rhombohedral potassium beryllium nitride K$_4$BeN$_2$ [R-3m]
functional: ML-r²SCAN+rVV10
gap slope with pressure: 115 meV/GPa

monoclinic MgSc$_2$Sb$_2$S$_{13}$ [Cc]
functional: ML-r²SCAN+rVV10
gap slope with pressure: -45 meV/GPa

tetragonal sodium yttrium oxide NaYO$_2$ [I4$_1$/amd]
functional: ML-r2SCAN
gap slope with pressure: 93 meV/GPa

BaSeO3 [P21]
functional: ML-r2SCAN
gap slope with pressure: -30 meV/GPa

C10H12CoNO7P [P-1]
functional: ML-r²SCAN+rVV10
gap slope with pressure: -41 meV/GPa

trigonal yttrium cobalt scandium oxide Y$_3$Co$_2$ScO$_9$ [P-3m1]
functional: ML-r²SCAN+U
gap slope with pressure: 10 meV/GPa

BaCaTa2O7 [Pnma]
functional: ML-r2SCAN
gap slope with pressure: 14 meV/GPa

cubic rubidium hydride RbH [Fm-3m]
functional: ML-r²SCAN+rVV10
gap slope with pressure: -45 meV/GPa

monoclinic Ag(H$_2$SO$_3$)(HSO$_3$) [Pc]
functional: ML-r2SCAN
gap slope with pressure: -12 meV/GPa

hexagonal rubidium rhenium hydride Rb$_2$ReH$_9$ [P-62m]
functional: ML-r2SCAN
gap slope with pressure: -27 meV/GPa

tetragonal silver mercury tin sulfide Ag$_2$HgSnS$_4$ [I-4]
functional: ML-r2SCAN
gap slope with pressure: 18 meV/GPa

monoclinic bismuth bromide BiBr$_3$ [C2/m]
functional: ML-r²SCAN+rVV10
gap slope with pressure: -127 meV/GPa

orthorhombic Na$_5$O$_5$Br [Pmn2$_1$]
functional: ML-r2SCAN
gap slope with pressure: 37 meV/GPa

NdO2 [P42/mnm]
functional: ML-r²SCAN+U
remark: 4f levels left out
gap slope with pressure: 10 meV/GPa

Be3(NO4)F3 [R3]
functional: ML-r2SCAN
gap slope with pressure: 22 meV/GPa

monoclinic ZnP$_2$O$_6$ [C2/c]
functional: ML-r²SCAN+U
gap slope with pressure: 54 meV/GPa

tetragonal CuSiF$_6$ [I4/mmm]
functional: ML-r2SCAN
gap slope with pressure: -21 meV/GPa

Ag2ZnGeSe2S2 [C2]
functional: ML-r2SCAN
gap slope with pressure: 44 meV/GPa

K3Ba2Si2Pb3F27 [P-1]
functional: ML-r2SCAN
gap slope with pressure: 29 meV/GPa

monoclinic Ga$_4$N$_2$S$_3$ [C2/m]
functional: ML-r2SCAN
gap slope with pressure: 44 meV/GPa

monoclinic lanthanum sulfide LaS$_2$ [C2/m]
functional: ML-r²SCAN+rVV10
gap slope with pressure: -19 meV/GPa

SiVO4 [Cmmm]
functional: ML-r²SCAN+U
gap slope with pressure: -4 meV/GPa

monoclinic PHSeF$_2$ [P2$_1$/c]
functional: ML-r²SCAN+rVV10
gap slope with pressure: -107 meV/GPa

Ba3GaN3 [P63/m]
functional: ML-r2SCAN
gap slope with pressure: 12 meV/GPa

Ba3Al3Te6Cl3O2F4 [P212121]
functional: ML-r²SCAN+rVV10
gap slope with pressure: -18 meV/GPa

monoclinic Sc$_2$(SO$_4$)$_3$ [P2$_1$/c]
functional: ML-r2SCAN
gap slope with pressure: 62 meV/GPa

C7H5Cl2O2Sn [P21/m]
functional: ML-r²SCAN+rVV10
gap slope with pressure: -69 meV/GPa

trigonal scandium aluminum fluoride ScAl$_2$F$_9$ [P321]
functional: ML-r2SCAN
gap slope with pressure: 58 meV/GPa

Sr4Bi4TeSe4S3 [R3m]
functional: ML-r²SCAN+rVV10
gap slope with pressure: -17 meV/GPa

orthorhombic strontium zinc oxide SrZnO$_2$ [Cmmm]
functional: ML-r2SCAN
gap slope with pressure: 26 meV/GPa

monoclinic C$_{32}$H$_{20}$W$_2$N$_2$O$_8$ [C2/m]
functional: ML-r²SCAN+rVV10
gap slope with pressure: -33 meV/GPa